Machine-learning estimates, not calculations

Q: What does estimated r²SCAN+rVV10 give for R-3m CuInO2(11-20) on F-43m CdS(100)?
A: The W_sep is 0.9 J/m2.

Task: estimate the estimated r²SCAN+rVV10 result for the Ti(0001)/FeSi-structured RhSi(110) interface (remark: this method has passed no lab check, and failed one on pairs that react).
Answer: W_sep 4.3 J/m2

Q: What does estimated r²SCAN+rVV10 give for PbF2(111) (Fm-3m) on top of Ba4As2O(001) (I4/mmm)?
A: The W_sep is 0.6 J/m2.

Task: estimate the estimated r²SCAN+rVV10 result for SrZrO3(110) (Pm-3m) on top of KMgF3(110) (Pm-3m).
Answer: W_sep 2.1 J/m2